Predictions of a model fitted to DFT for real and hypothetical materials

YZr2Zn2B (P4/mmm); ML-DFT-r2SCAN; interband ε2 (0.5 eV): 35.3